Properties predicted by machine learning for materials that may not exist (not first-principles results).

We ran ML-r2SCAN on LuScPd₂ (Fm-3m, cubic) and found that its E_f is -0.91 eV per atom.
We ran ML-r2SCAN on FeSi14H12 (P3) (temperature: 300) and found that its isotropic average of the lattice thermal conductivity tensor at 300 K without isotopic disorder (phonon Boltzmann equation, r2SCAN meta-GGA) is 5.8 W/mK.
We ran ML-BEEF-vdW, on RPBE's structures on the (110) surface of YTmCo4Si12Ni4 (C2/m) and found that its E_ads(O) from BEEF-vdW is -1.33 eV.
We ran ML-r2SCAN on the Rb₄ZnOS₂(010) surface (P2₁/c, monoclinic) and found that its specific surface energy is 0.25 J/m².
When cubic Y₃Al₅O₁₂ (110) on cubic InP (111)B is calculated with ML-r2SCAN+rVV10 with HSE06 band edges, the valence band offset of Y₃Al₅O₁₂ with respect to InP is -2.82 eV.
When Au₂NiTe₄ (Ama2, orthorhombic) is calculated with ML-r2SCAN, the G is 14.5 GPa.
When Nb₇Mo₅ (Cmmm, orthorhombic) is calculated with ML-r2SCAN, the electron-phonon resistivity at 300 K is 8.8 micro-ohm cm.
We ran ML-r2SCAN on Ca₂IrB₁₀ (Pbam, orthorhombic) and found that its E_f is -0.47 eV per atom.